Approximate values: calculated results with some random noise added.

Property: barrier height for holes going from GaSb to In$_{0.4375}$Ga$_{0.5625}$Sb; system: a GaSb/InGaSb (In content 43.75%) heterostructure (substrate: GaSb(001)); approximate HSE06 with spin–orbit coupling value: 0.08 eV.
What does approximate HSE06 with spin–orbit coupling give for the barrier height for holes going from In$_{0.125}$Al$_{0.125}$Ga$_{0.75}$N to Al$_{0.0625}$Ga$_{0.9375}$N of an In$_{0.125}$Al$_{0.125}$Ga$_{0.75}$N/AlGaN (Al content 6.25%) heterostructure (substrate: Al$_{0.0625}$Ga$_{0.9375}$N(0001)) (remark: this method failed a lab check: barrier for holes)? about 0.0 eV.
According to approximate HSE06 with spin–orbit coupling, the barrier height for holes going from Si$_{0.9375}$Ge$_{0.0625}$ to Si$_{0.6875}$Ge$_{0.3125}$ for a SiGe (Ge content 6.25%)/SiGe (Ge content 31.25%) heterostructure (substrate: Si(001)) equals about -0.17 eV.
For an InAlP (In content 25%)/Ge heterostructure (substrate: GaAs(110)), the approximate HSE06 with spin–orbit coupling barrier height for holes going from In$_{0.25}$Al$_{0.75}$P to Ge is -1.5 eV.
What does approximate HSE06 with spin–orbit coupling give for the barrier height for holes going from In$_{0.5}$Al$_{0.5}$P to Ge of In0.5Al0.5P/Ge on Ge(110)? -1.53 eV.
In approximate HSE06 with spin–orbit coupling, the barrier height for holes going from In$_{0.75}$Ga$_{0.25}$As$_{0.8125}$P$_{0.1875}$ to InP associated with an In$_{0.75}$Ga$_{0.25}$As$_{0.8125}$P$_{0.1875}$/InP heterostructure (substrate: InP(001)) is 0.43 eV.
Question: For an InAlP (In content 87.5%)/InGaAs (In content 62.5%) heterostructure (substrate: InP(001)), what is the barrier height for holes going from In$_{0.875}$Al$_{0.125}$P to In$_{0.625}$Ga$_{0.375}$As in approximate HSE06 with spin–orbit coupling? Answer: about -0.65 eV.
If you need the barrier height for holes going from GaAs to In$_{0.3125}$Ga$_{0.6875}$As$_{0.5}$P$_{0.5}$ for a GaAs/In$_{0.3125}$Ga$_{0.6875}$As$_{0.5}$P$_{0.5}$ heterostructure (substrate: GaAs(001)), approximate HSE06 with spin–orbit coupling gives 0.46 eV.
The entry for a SiGe (Ge content 50%)/Ge heterostructure (substrate: Si$_{0.875}$Sn$_{0.125}$(110)) records the approximate HSE06 with spin–orbit coupling barrier height for holes going from Si$_{0.5}$Ge$_{0.5}$ to Ge as about -0.57 eV.
